Within ML-r²SCAN+rVV10, R-3m NaRhO2(10-14) on F-43m GaSb(100) (remark: this method failed a lab check) is found to have an ideal work of separation (W_sep) of 1.4 J/m².
Ti₂O(011̄1) deposited on InAs(110), fit 2 was studied in ML-r²SCAN+rVV10 (remark: this method failed a lab check), where its ideal work of separation (W_sep) equals 1.8 J/m².
Within ML-r²SCAN+rVV10, F-43m InAs(110) on Fd-3m Gd2Ti2O7(110) (remark: this method failed a lab check) is found to have an ideal work of separation (W_sep) of 0.4 J/m².
LiRhO₂(101̄4) deposited on cubic CdS(110) was studied in ML-r²SCAN+rVV10 (remark: this method failed a lab check), where its ideal work of separation (W_sep) equals 1.0 J/m².
bcc W(110) deposited on CuInSe₂(110) was studied in ML-r²SCAN+rVV10 (remark: this method failed a lab check), where its ideal work of separation (W_sep) equals 2.4 J/m².
Within ML-r²SCAN+rVV10, ZrS(001) deposited on YIr₂(111) (remark: this method failed a lab check) is found to have an ideal work of separation (W_sep) of 2.1 J/m².
Within ML-r²SCAN+rVV10, P63mc CdS(0001)A on F-43m YPtSb(110) (remark: this method failed a lab check) is found to have an ideal work of separation (W_sep) of 1.3 J/m².
Within ML-r²SCAN+rVV10, Fm-3m Co2FeAl(100) on Fm-3m Xe(111) (remark: this method failed a lab check) is found to have an ideal work of separation (W_sep) of 0.2 J/m².
Cmcm BaZnOS(110) on P-4m2 Si3Ge(112) [diamond structure (110)] was studied in ML-r²SCAN+rVV10 (remark: this method failed a lab check), where its ideal work of separation (W_sep) equals 1.8 J/m².
Within ML-r²SCAN+rVV10, SrMg(100) deposited on Ag(111), fit 4 (remark: this method failed a lab check) is found to have an ideal work of separation (W_sep) of 1.8 J/m².
AlN(112̄0) deposited on Sr₃SiO(010), fit 3 was studied in ML-r²SCAN+rVV10 (remark: this method failed a lab check), where its ideal work of separation (W_sep) equals 1.4 J/m².
I41/a SrAu2O4(110) on C2/m In2Ge2O7(110) was studied in ML-r²SCAN+rVV10 (remark: this method failed a lab check), where its ideal work of separation (W_sep) equals 1.6 J/m².